# Machine-learning estimates for real and hypothetical materials

* EuCu4NiPAu in P-31m: ML-r²SCAN smallest eigenvalue of the unscreened plasma frequency tensor 2.82 eV
* Ca4Ag3 in R-3m: ML-r²SCAN bulk modulus (K) 32 GPa